Estimates only: a machine-learned model predicted what each named method would give, and no value below is a calculation or measurement. Some random noise has been added.

Estimated r2SCAN+rVV10 puts the work of adhesion (energy per area to part the interface into relaxed surfaces, leaving the impurity where the energy is lower) for Fe(110) in contact with SrF2(111) (fluorite structure) across an interface containing 3.5e14 atoms/cm² of C (remark: this method failed a lab check: a work of adhesion's change between two substrates) at 0.5 J/m².
Turning to the nearest-neighbour pair of Li at an interstitial site and the H_i defect in SiO2 (P3221), the estimated HSE06 neutral binding energy (referenced to the two isolated neutral defects, positive if pairing is favoured) amounts to 1.02 eV.
The estimated HSE06 data give the binding energy (separated minus paired, all defects neutral) for an interstitial Na atom with one Zn atom in an interstitial position as its nearest neighbour in rutile SnO2 as 0.6 eV.
For Bi(0001) in contact with Mo-ended SrMoO3(001) (cubic perovskite structure) across an interface containing Cl at a dose of 9.1e14 cm^-2 (remark: not checked against measurements), the estimated r2SCAN interfacial work of separation is 0.6 J/m2.
The estimated r2SCAN functional places the segregation energy (negative when the best interface site is more stable than a site inside the semiconductor) for interstitial Cu located at the Ge(111)/VSi2 (CrSi2 type) boundary (remark: an idealized interface) at about -1.56 eV.
Question: For the RuAl(110)/Y-ended aluminium diboride-type YB2(11-21) interface after the addition of N at a dose of 8.4e14 cm^-2 (remark: this method has passed no lab check, and failed one on pairs that react), what is the relaxed separation energy per unit area in estimated r2SCAN+rVV10? Answer: 1.68 J/m².
